| Crystal | Symmetry | Theory | Reflectance (dip in reflectance) [%] |
|---|---|---|---|
| orthorhombic Sc2HfPd3Al3 intermetallic | Amm2 | ML-r2SCAN | 50 |